Pd3IrNi4 [I4/mmm, #139] by ML-r²SCAN -> lowest free-carrier plasma energy 4.72 eV
Ca4SbAs [P4/mmm, #123] by ML-r2SCAN+rVV10 -> lowest free-carrier plasma energy 2.83 eV
FeNi2Ge3 [Cmmm, #65] by ML-r²SCAN -> lowest free-carrier plasma energy 2.44 eV
Ga2Mg6Ca [R-3m, #166] by ML-r²SCAN -> lowest free-carrier plasma energy 4.71 eV
Co3Mo [P-6m2, #187] by ML-r²SCAN -> lowest free-carrier plasma energy 2.93 eV
Al9Au2Na3 [Immm, #71] by ML-r²SCAN -> lowest free-carrier plasma energy 3.45 eV
Sc4PS3 [I4/mmm] by ML-r²SCAN -> lowest free-carrier plasma energy 4.50 eV
RhAgCuNbTb [C2, #5] by ML-r²SCAN -> lowest free-carrier plasma energy 2.54 eV